Surrogate-model predictions for known or invented materials

With ML-DFT-r2SCAN, we obtain for Mn8Ga [R-3, rhombohedral] a bulk modulus of 75 GPa.
With ML-DFT-r2SCAN, we obtain for Al dissolved in Mo at 500 K a free energy of segregation to grain boundaries of -0.25 eV.
Calculations on amorphous Sb33S43Se24 with ML-r2SCAN with HSE06's shift (remark: a learned potential made the glass; this method failed a lab check) yield a predicted Tauc gap of 1.49 eV.
Calculations on Li/Ga site exchange in LiGaO2 [R-3m, rhombohedral] (charge: 0) with ML-DFT-r2SCAN yield an energy to exchange two nearby atoms of 1.68 eV.